Neither calculated nor measured, every value below is a machine-learned model's estimate of what the named method would find. Some random noise has been added.

For the As_Si substitutional defect as a nearest neighbour of the Fe interstitial in SiGe, the pair dissociation energy (energy needed to split the neutral pair into isolated neutral defects) expected from ML-predicted HSE06 is 0.57 eV.
For the work of separation (relaxed separated slabs minus the joined interface, per unit area, with the impurity on its preferred side) for the Pd(111)/wolframite-type ZnWO4(010) boundary decorated with 4.4 atoms of Cl per square nanometre (remark: this method failed a lab check: a work of adhesion's change between two substrates), the ML-predicted r2SCAN+rVV10 value is about 0.40 J/m2.
Our ML-predicted HSE06 estimate of the pairing energy (isolated neutral defects minus neutral pair, positive if bound) for the Ni_i defect paired with Mn at an interstitial site at nearest-neighbour distance in α-Al2O3 is about 1.0 eV.
As for the amorphous Y0.8Sr0.2O1.4/Si(001) interface with an interstitial F atom (remark: an idealized interface; a learned potential made the glass), the dopant segregation energy (best interface site relative to the semiconductor interior, negative if the interface is preferred) with ML-predicted r2SCAN comes out at -2.1 eV.
The segregation energy that ML-predicted r2SCAN assigns to the Hf5Ge3/SiGe(001) interface with S on a host lattice site (remark: an idealized interface) is -3.80 eV.
